crystal  functional  remark  density [g/cm³]
amorphous Ti79Hf13Lu8 (at.%)  ML-r2SCAN  a learned potential made the glass  6.68
amorphous Y0.37Sc0.32Ge0.31O0.66N0.66  ML-r2SCAN+rVV10  a learned potential made the glass  4.68
amorphous In2O3–GeO2–ZnO–SnO2 (17 mol% In2O3, 29.2 mol% GeO2, 30.4 mol% ZnO, 23.4 mol% SnO2)  ML-r2SCAN+rVV10  a learned potential made the glass  5.94
amorphous Co48Fe31Si3B18 (at.%)  ML-r2SCAN  a learned potential made the glass  7.87